ML estimates for possibly hypothetical materials.

RhSi(001) (FeSi structure)–CuPd(110) interface / ML-r2SCAN+rVV10 (remark: this method failed a lab check) / work of interfacial separation per unit area 3.34 J/m²
LaNi2O3 (Imm2, No. 44) / ML-r2SCAN / plasma frequency ω_p 1.26 eV
bilayer NbFeTe2 / ML-r2SCAN+rVV10 (remark: this method failed a lab check) / separation work 0.356 J/m²
LiY2AuO6 (P21/c, No. 14) / ML-r2SCAN / estimated bandgap 2.37 eV
ScVFe2(210) surface (Fm-3m, No. 225) / ML-r2SCAN / surface formation energy 1.78 J/m²
La3GeSi4 (Amm2) / ML-HSE06 / estimated bandgap 0.00 eV
Mg9GaO8(01-11) surface (P-3m1, No. 164) / ML-r2SCAN / E_ads(Cl) from r2SCAN -2.67 eV
Zn3ZrS5 (C2/m, No. 12) / ML-r2SCAN and r2SCAN+rVV10 / high-frequency dielectric constant 6.73